Surrogate-model predictions

When Mg on Hf's site next to interstitial Cr in monoclinic HfO2 is calculated with ML-HSE06 (remark: shallow levels aren't counted), the transition level for +2/+1 relative to the VBM is 1.8 eV.